Machine-learning estimates, not calculations

With estimated HSE06, we obtain for substitutional P on the O sublattice next to S on the O site in cubic Y2O3 [Ia-3] (remark: shallow levels aren't counted) a +5/+3 thermodynamic level below the CBM of 3.88 eV. With estimated HSE06, we obtain for a complex of P in place of one Si atom and interstitial Na in 4H-SiC (remark: shallow levels aren't counted) a E_C − ε(+2/0) of 0.4 eV.